Machine-learning estimates, not calculations

ML-DFT-HSE06 predicts that Ti on Ga's site next to Zn on Ga's site in wurtzite GaN in P63mc has a pair binding energy for Fermi energy at the valence band edge (energy released on pairing) of 0.28 eV.